Crystal  Functional  Density [g/cm³]
non-crystalline Si0.76Sr0.24O1.76  an ML model of a learned potential  2.8
non-crystalline AlYOxNy (Al:Y = 66:34, O:N = 63:37)  an ML model of a learned potential  3.9
non-crystalline Ta0.38Mg0.29Si0.23Al0.1O1.85  an ML model of a learned potential  4.9
non-crystalline Al0.37La0.32Si0.31O1.655  an ML model of a learned potential  4.0
non-crystalline Si0.7La0.19Ta0.11O1.96  an ML model of a learned potential  3.6
non-crystalline As0.3Sb0.13S0.57  an ML model of a learned potential  3.4
non-crystalline Si0.73Mg0.18Al0.09O1.775  an ML model of a learned potential  2.3
amorphous Ge28Si24Se48  an ML model of a learned potential  3.8
amorphous Te16Ge14Se50S20  an ML model of a learned potential  4.0
non-crystalline Ge–Si–Te (10 at.% Ge, 20 at.% Si and 70 at.% Te)  an ML model of a learned potential  4.7
amorphous Sb23Ge12Te65  an ML model of a learned potential  5.8
non-crystalline Ge0.27Si0.17As0.07Se0.49  an ML model of a learned potential  4.0
amorphous Si25Ge75  an ML model of a learned potential  4.6
non-crystalline Ge0.59S0.41  an ML model of a learned potential  3.8
non-crystalline Sb0.26Te0.74  an ML model of a learned potential  6.1
non-crystalline GeScOxNy (Ge:Sc = 70:30, O:N = 60:40)  an ML model of a learned potential  4.0
non-crystalline SiTiOxNy (Si:Ti = 67:33, O:N = 80:20)  an ML model of a learned potential  2.9
non-crystalline Si0.76La0.14Ti0.1O1.93  an ML model of a learned potential  2.8
non-crystalline Ge0.56As0.12Sb0.13Se0.19  an ML model of a learned potential  5.0
non-crystalline Ga0.06Ge0.37As0.24Se0.33  an ML model of a learned potential  4.8
amorphous As90Y10 oxide  an ML model of a learned potential  3.7
non-crystalline Si0.82Mg0.18O1.82  an ML model of a learned potential  2.3
non-crystalline Al0.72Mg0.16Si0.12O1.48  an ML model of a learned potential  2.8
non-crystalline As0.19Te0.37Se0.44  an ML model of a learned potential  4.9